Surrogate-model predictions for materials that may not exist.

Calculations on WSe$_2$ monolayer supported on CoSi$_2$(111) with ML-r2SCAN+rVV10 yield a rigid work of separation of 0.4 J m⁻².
Calculations on SnS$_2$ monolayer supported on Ta$_2$Se with ML-r2SCAN+rVV10 yield a rigid work of separation of 0.4 J m⁻².
Calculations on WS$_2$ monolayer supported on Cu(100) with ML-r2SCAN+rVV10 yield a rigid work of separation of 0.9 J m⁻².
With ML-r2SCAN+rVV10, we obtain for ZrS$_3$ monolayer supported on NiTe$_2$ a rigid work of separation of 0.3 J m⁻².
Calculations on MoSSe monolayer (S side down) supported on TiN(100) with ML-r2SCAN+rVV10 yield a rigid work of separation of 0.8 J m⁻².
With ML-r2SCAN+rVV10, we obtain for Bi$_2$Se$_3$ monolayer supported on Ru(11-20) a rigid work of separation of 5.0 J m⁻².
With ML-r2SCAN+rVV10, we obtain for SnSe$_2$ monolayer supported on Ir(110) a rigid work of separation of 4.9 J m⁻².
Calculations on antimonene monolayer supported on Ta(111) with ML-r2SCAN+rVV10 yield a rigid work of separation of 5.3 J m⁻².
With ML-r2SCAN+rVV10, we obtain for Sb$_2$Te$_3$ monolayer supported on Mo(110) a rigid work of separation of 2.9 J m⁻².
Calculations on TiS$_3$ monolayer supported on Ru(10-11) with ML-r2SCAN+rVV10 yield a rigid work of separation of 4.2 J m⁻².
Calculations on WSe$_2$ monolayer supported on Ti$_3$C$_2$Cl$_2$ with ML-r2SCAN+rVV10 yield a rigid work of separation of 0.3 J m⁻².
Calculations on monolayer PtS2 on Ti(11-20) with ML-r2SCAN+rVV10 yield a rigid work of separation of 7.0 J m⁻².
With ML-r2SCAN+rVV10, we obtain for monolayer WSSe (S side down) on NbN(100) a rigid work of separation of 1.1 J m⁻².
Calculations on ZrS$_3$ monolayer supported on Au(110) with ML-r2SCAN+rVV10 yield a rigid work of separation of 0.7 J m⁻².
With ML-r2SCAN+rVV10, we obtain for PtTe$_2$ monolayer supported on Cr(100) a rigid work of separation of 3.0 J m⁻².
Calculations on HfS$_2$ monolayer supported on Cd(0001) with ML-r2SCAN+rVV10 yield a rigid work of separation of 0.5 J m⁻².
With ML-r2SCAN+rVV10, we obtain for WS$_2$ monolayer supported on HfTe$_2$ a rigid work of separation of 0.3 J m⁻².
With ML-r2SCAN+rVV10, we obtain for monolayer α-In2Se3 (tetrahedral In down) on PdBi2 a rigid work of separation of 0.3 J m⁻².
With ML-r2SCAN+rVV10, we obtain for SnSe monolayer supported on Ni(111) a rigid work of separation of 1.7 J m⁻².
Calculations on Sb$_2$Te$_3$ monolayer supported on NbC(100) with ML-r2SCAN+rVV10 yield a rigid work of separation of 0.7 J m⁻².
Calculations on α-In$_2$Se$_3$ monolayer (tetrahedral In down) supported on Zn(0001) with ML-r2SCAN+rVV10 yield a rigid work of separation of 0.3 J m⁻².
Calculations on ZrSe$_2$ monolayer supported on Hf(10-10) with ML-r2SCAN+rVV10 yield a rigid work of separation of 2.4 J m⁻².
With ML-r2SCAN+rVV10, we obtain for Sb$_2$Te$_3$ monolayer supported on ZrSiTe a rigid work of separation of 0.3 J m⁻².
With ML-r2SCAN+rVV10, we obtain for WSSe monolayer (S side down) supported on Ru(0001) a rigid work of separation of 1.5 J m⁻².
Calculations on SnSe$_2$ monolayer supported on Bi(0001) with ML-r2SCAN+rVV10 yield a rigid work of separation of 0.4 J m⁻².
With ML-r2SCAN+rVV10, we obtain for monolayer α-In2Se3 (tetrahedral In down) on NiSi2(111) a rigid work of separation of 0.3 J m⁻².
Calculations on monolayer Bi2Te3 on TiN(100) with ML-r2SCAN+rVV10 yield a rigid work of separation of 0.6 J m⁻².
Calculations on monolayer GeS on Ru(0001) with ML-r2SCAN+rVV10 yield a rigid work of separation of 2.5 J m⁻².
Calculations on monolayer SnSe on Ca2N with ML-r2SCAN+rVV10 yield a rigid work of separation of 2.3 J m⁻².
With ML-r2SCAN+rVV10, we obtain for ZrSe$_3$ monolayer supported on HfN(100) a rigid work of separation of 2.8 J m⁻².
With ML-r2SCAN+rVV10, we obtain for InSe monolayer supported on TaSe$_2$ a rigid work of separation of 0.2 J m⁻².
With ML-r2SCAN+rVV10, we obtain for Sb$_2$Te$_3$ monolayer supported on Co(0001) a rigid work of separation of 1.5 J m⁻².